# Estimates from a network trained on simulations for possibly hypothetical materials

amorphous tantalum potassium oxide (K/(Ta+K) = 0.26) / ML-r2SCAN with HSE06's shift (remark: a learned potential made the glass; this method failed a lab check) / estimated E<sub>Tauc</sub>: 4.7 eV
Be3TeS2 in Cmc21, interstitial Te, in the growth that favours it most / ML-r2SCAN with HSE06 band edges (remark: further charges may be stable) / formation energy ΔE<sub>f</sub> with the Fermi level at the center of the bandgap: 4.8 eV
VPd<sub>3</sub>/AlGaN<sub>2</sub>(000-1) / ML-r2SCAN with HSE06 band edges (remark: this method failed a lab check) / φ<sub>Bn</sub>: 2.4 eV
amorphous Ca-Mg-La alloy (15 at.% Mg and 6 at.% La, balance Ca) / ML-r2SCAN (remark: a learned potential made the glass; the modulus is about 15% above a fully relaxed glass's) / elastic modulus: 18 GPa
orthorhombic Ni<sub>6</sub>CuAu<sub>5</sub> in Immm / ML-r2SCAN / ΔH<sub>f</sub>: 0.1 eV/atom
Ni/GaSb(110) / ML-r2SCAN / interfacial energy per unit area (γ<sub>int</sub>): 0.7 J/m2
trigonal InSiS<sub>3</sub> in P-31m / ML-HSE06 (remark: without LO-TO splitting) / highest optical phonon frequency at Γ: 595 cm^-1
tetragonal CdScON in P4/mmm / ML-r2SCAN / electron effective mass m*: 0.27 m0
PtBi2 on CdS(000-1) / ML-r2SCAN / interfacial energy per unit area (γ<sub>int</sub>): 0.6 J/m2
monolayer MoSe2 on W(100) / ML-r2SCAN+rVV10 / energy per unit area to separate the interface into unrelaxed slabs: 2.1 J/m2
orthorhombic Ni<sub>5</sub>Si<sub>2</sub>P<sub>3</sub> in Pbca / ML-r2SCAN / ΔH<sub>f</sub>: -0.5 eV/atom
trigonal Yb<sub>2</sub>O<sub>2</sub>S in P-3m1, 300 K / ML-r2SCAN / κ<sub>lat</sub> without phonon-isotope scattering: 16 W/m·K
tetragonal Sr<sub>12</sub>Al<sub>14</sub>O<sub>33</sub> in I-4 / ML-r2SCAN / ΔH<sub>f</sub>: -3.3 eV/atom
hexagonal Y<sub>3</sub>Zr<sub>2</sub>Si<sub>3</sub> in P6<sub>3</sub>/mcm / ML-r2SCAN / estimated energy gap: 0.0 eV
amorphous SiO<sub>2</sub>/HfO<sub>2</sub> interface modified by an oxide layer of 75 at.% V and 25 at.% Ti on a cation basis / ML-r2SCAN (remark: a learned potential made the glass; this method failed a lab check; the HfO2 is largely crystalline) / gate threshold voltage shift: -0.22 V
junction between ZnCdSe (Zn content 31.25%) and Cd<sub>0.5</sub>Mg<sub>0.5</sub>S<sub>0.5</sub>Se<sub>0.5</sub> on a (001) InP substrate / ML-HSE06+SOC (remark: this method failed a lab check) / valence band offset of Zn<sub>0.3125</sub>Cd<sub>0.6875</sub>Se with respect to Cd<sub>0.5</sub>Mg<sub>0.5</sub>S<sub>0.5</sub>Se<sub>0.5</sub>: 0.6 eV
tetragonal KCdSb in P4/nmm, Ba-on-K substitution (Ba<sub>K</sub>) / ML-HSE06 (remark: further charges may be stable) / donor level (0/+) above E<sub>v</sub>: 0.3 eV
ZrB<sub>2</sub>(0001)/AlN(11-20) interface / ML-r2SCAN+rVV10 with HSE06 band edges (remark: this method failed a lab check) / φ<sub>Bn</sub>: 2.2 eV
orthorhombic FrSiOAs in Cmce / ML-r2SCAN+D4 / estimated energy gap: 1.9 eV
tetragonal Y<sub>2</sub>TiPt<sub>4</sub>Ge<sub>3</sub> in P-4m2 / ML-r2SCAN / bulk modulus K: 149 GPa
In0.0625Ga0.9375As/In0.375Al0.625As0.875Sb0.125 on AlAs0.4375Sb0.5625(001) / ML-HSE06+SOC (remark: this method failed a lab check) / valence band offset of In<sub>0.0625</sub>Ga<sub>0.9375</sub>As with respect to In<sub>0.375</sub>Al<sub>0.625</sub>As<sub>0.875</sub>Sb<sub>0.125</sub>: 0.3 eV
orthorhombic GdNbSiN<sub>4</sub> in Pna2<sub>1</sub>, antisite Gd on the N sublattice (Gd<sub>N</sub>) / ML-HSE06 (remark: further charges may be stable) / donor level (0/+) above E<sub>v</sub>: 2.6 eV
monoclinic PtSnTe<sub>4</sub> in P2/m / ML-r2SCAN+rVV10 / bulk modulus K: 41 GPa
orthorhombic Ba<sub>3</sub>AlP<sub>3</sub> in Pnma / ML-r2SCAN+rVV10 / electron effective mass m*: 0.5 m0